Estimates, from a fitted model

For each compound: ML-estimated bandgap [eV]; ML-estimated ΔH_f [eV/atom]; ML-estimated thermal conductivity [W/m·K]; ML-estimated Young's modulus E [gigapascals]; ML-estimated bulk modulus B [GPa]
NbPO4 (P21/m) = 3.25 -2.65 3.54 107 58
Cs₂H₂PtC₄N₄S (P6₁) = 3.24 -0.21 1.07 18.2 16.0
PbTl₄Br₆ = 2.81 -0.91 0.271 20.3 18.3
SnGa₂Be₆Se₁₁ = 2.32 -0.78 3.81 80 54
FeNaCs₂Br₆ = 1.75 -1.56 0.74 21.0 17.6
La3Y2Tl5Te4Se6 = 1.41 -1.41 0.80 52 35.3
Sc₂SnLiB₁₈ = 1.14 -0.38 28.6 347 172
Al₀.₄Ga₀.₆As (F4̄3m) = 1.94 -0.50 14.5 109 76
AsPPt₀.₂₅Zn₀.₇₅ = 0.90 -0.33 3.62 119 89
Cu2CdGeS2.91Se1.09 = 1.84 -0.49 1.72 71 73
SrK₂GeTe₄ = 1.49 -1.02 0.79 23.0 18.1
As₂Se₁.₅S₁.₅ = 2.07 -0.17 1.44 30.3 15.8
EuYbCu₀.₉Na₀.₁Se₃ = 1.61 -1.70 1.14 65 51
Ag₀.₅Ge₀.₅₄Sn₀.₄₆Pb₁.₇₅S₄ = 1.68 -0.46 0.462 44.1 36.1
NaKO = 3.37 -1.36 2.67 51 40.5
Ti₀.₆Hf₁.₄CuS₄ = 0.68 -1.43 1.28 91 93